Estimates, from a fitted model

For each compound: ML-estimated enthalpy of formation [eV/atom]; ML-estimated hardness [gigapascals]; ML-estimated average volume per atom [Å³/atom]
KLaH$_2$N$_2$ is -0.79 3.27 14.93
K$_6$Sc$_{21}$O$_{34}$Cl is -3.57 7.7 13.26
CoSi$_3$ [P4$_2$/mnm] is -0.22 9.9 13.49
GeMg$_4$Hg$_2$O$_8$ is -2.14 6.9 11.56
Na$_3$FeGeO$_5$ is -1.96 4.54 13.47
Gd6Si5Hg6O22 is -2.76 6.0 13.74
Co2.6Mo10.4 is 0.02 8.2 14.68
EuNd$_2$O$_4$ is -3.59 6.9 15.86